Machine-learning estimates, not calculations

KTaO3(110)/GaP(100)
functional: ML-estimated r2SCAN+rVV10
work of separation: 0.8 J m⁻²

VN(100)/TmMg(100)
functional: ML-estimated r2SCAN+rVV10
work of separation: 2.6 J m⁻²

InAs(110)/B6As(10-11)
functional: ML-estimated r2SCAN+rVV10
work of separation: 2 J m⁻²

KNO3(11-20)/hexagonal MoS2(0001)
functional: ML-estimated r2SCAN+rVV10
work of separation: 0.3 J m⁻²

Y3Ge5(011)/CrB4(101)
functional: ML-estimated r2SCAN+rVV10
work of separation: 2.3 J m⁻²

RuAl(111)/SrV2O6(100)
functional: ML-estimated r2SCAN+rVV10
remark: this method failed a lab check: work of separation
work of separation: 1 J m⁻²

CdZnTe2(112) [zincblende (110)]/In4Te3(010)
functional: ML-estimated r2SCAN+rVV10
work of separation: 0.3 J m⁻²

Zr(10-10)/TiAl3(112)
functional: ML-estimated r2SCAN+rVV10
work of separation: 3.3 J m⁻²

IrSi(011)/Na(110)
functional: ML-estimated r2SCAN+rVV10
work of separation: 1.6 J m⁻²

Ti2AlN(0001)/BeO(10-10)
functional: ML-estimated r2SCAN+rVV10
remark: this method failed a lab check: work of separation
work of separation: 1.6 J m⁻²

R-3m CuGaO2(01-12) on P63/mmc AgCoO2(10-10)
functional: ML-estimated r2SCAN+rVV10
work of separation: 1.3 J m⁻²

P4/mmm Ba2Nb5O9(001) on R3m InSe(0001)
functional: ML-estimated r2SCAN+rVV10
remark: this method failed a lab check: work of separation
work of separation: 0.8 J m⁻²

Sc(0001) on PbF2(111) (fluorite structure)
functional: ML-estimated r2SCAN+rVV10
remark: this method failed a lab check: a work of adhesion's change between two substrates
work of separation: 3.2 J m⁻²

MgAu(100)/CdP2(010)
functional: ML-estimated r2SCAN+rVV10
remark: this method failed a lab check: work of separation
work of separation: 1.2 J m⁻²

P42/mnm ZnF2(101) on Pnma YCrO3(001)
functional: ML-estimated r2SCAN+rVV10
work of separation: 1.5 J m⁻²

Pt3Si(10-1)/Co3O4(110)
functional: ML-estimated r2SCAN+rVV10
remark: this method failed a lab check: work of separation
work of separation: 2.2 J m⁻²

BaCu2O2(100)/Ge2ON2(110)
functional: ML-estimated r2SCAN+rVV10
work of separation: 1.9 J m⁻²

Cr5B3(001)/Re(10-10)
functional: ML-estimated r2SCAN+rVV10
work of separation: 6.2 J m⁻²

Ge(110)/InN(11-20)
functional: ML-estimated r2SCAN+rVV10
work of separation: 1.8 J m⁻²

TbZn(110)/Mo3B2(201)
functional: ML-estimated r2SCAN+rVV10
work of separation: 3.6 J m⁻²

Ti(0001)/Ca3VN3(100)
functional: ML-estimated r2SCAN+rVV10
remark: this method failed a lab check: work of separation
work of separation: 1.9 J m⁻²

Ta2C(10-10)/RuO2(110)
functional: ML-estimated r2SCAN+rVV10
work of separation: 5.9 J m⁻²

Pt(111) on CaWO4(112) (scheelite structure)
functional: ML-estimated r2SCAN+rVV10
remark: this method failed a lab check: a work of adhesion's change between two substrates
work of separation: 0.8 J m⁻²

CuTe(001)/TbMg(100)
functional: ML-estimated r2SCAN+rVV10
work of separation: 2.2 J m⁻²

ScB2(11-20)/Hf2Si(101)
functional: ML-estimated r2SCAN+rVV10
work of separation: 3.4 J m⁻²

wurtzite-type GaN(11−20) covered by Cu(001)
functional: ML-estimated r2SCAN+rVV10
remark: this method failed its lab check
work of separation: 1.9 J m⁻²

ZrRu(110)/NdScO3(100)
functional: ML-estimated r2SCAN+rVV10
remark: this method failed a lab check: work of separation
work of separation: 2.3 J m⁻²

LiI(100)/AgGaS2(101)
functional: ML-estimated r2SCAN+rVV10
work of separation: 0.3 J m⁻²

W2C(101)/Ti2InN(10-10)
functional: ML-estimated r2SCAN+rVV10
work of separation: 2.6 J m⁻²

Hf(10-10)/CoSn(20-21)
functional: ML-estimated r2SCAN+rVV10
work of separation: 3.6 J m⁻²

PtCoO2(0001)/PtSi(100)
functional: ML-estimated r2SCAN+rVV10
work of separation: 5 J m⁻²

TiSb2(110)/Dy(0001)
functional: ML-estimated r2SCAN+rVV10
work of separation: 2.5 J m⁻²